Q: What does ML-DFT-r2SCAN give for NaAsN2 [Pna21]?
A: The predicted band gap E_g is 3.31 eV.

Task: estimate the ML-DFT-r2SCAN result for orthorhombic Rh2SnSb [Pmn21].
Answer: predicted band gap E_g 0.00 eV